ML-DFT-r2SCAN predicts that a neutral missing Ir atom (v(Ir)) in GaIrPt2 (space group P4/mmm) (Ir-rich) has a defect formation energy of 0.70 eV.
ML-DFT-r2SCAN predicts that a neutral missing Mn atom (v(Mn)) in SrMn6Ga2Ir4Au2 (space group P2/m) (Mn-rich) has a defect formation energy of 1.50 eV.
ML-DFT-r2SCAN predicts that a neutral missing Ga atom (v(Ga)) in ZnGaPS (space group R3m) (Ga-rich) has a defect formation energy of 4.64 eV.
ML-r²SCAN+rVV10 predicts that a neutral missing Si atom (v(Si)) in CaPtSiO5 (space group Pbam) (Si-rich) has a defect formation energy of 11.39 eV.
ML-r²SCAN+rVV10 gives a neutral missing Br atom (v(Br)) in LaAuBr (space group P-3m1) (Br-rich) a defect formation energy of 3.48 eV.
ML-r²SCAN+rVV10 gives a neutral O vacancy in C2H2O4Pb (space group P212121) (O-rich) a defect formation energy of 3.47 eV.
ML-DFT-r2SCAN gives a neutral missing O atom (v(O)) in spinel ZnSc2O4 (O-rich) a defect formation energy of 5.86 eV.
ML-DFT-r2SCAN gives a neutral missing O atom (v(O)) in LiCu5W2O12 (space group Pn-3) (O-rich) a defect formation energy of 1.50 eV.
ML-DFT-r2SCAN gives a neutral missing Te atom (v(Te)) in K2GeTe3 (space group C2/m) (Te-rich) a defect formation energy of 0.76 eV.
ML-DFT-r2SCAN gives a neutral missing S atom (v(S)) in CsSr4SiS4 (space group Cmmm) (S-rich) a defect formation energy of 5.04 eV.
ML-r²SCAN+rVV10 predicts that a neutral Se vacancy in Sr4LaSbSe4 (space group I4/mmm) (Se-rich) has a defect formation energy of 5.03 eV.
ML-r²SCAN+U gives a neutral missing Ba atom (v(Ba)) in Ba5Si5O14 (space group C2) (Ba-rich) a defect formation energy of 5.24 eV.